Surrogate-model predictions

crystal	method	work of separation per unit area [J m-2]
Pd4S(110) with a LiPd(10-10) overlayer	estimated r²SCAN+rVV10	3.01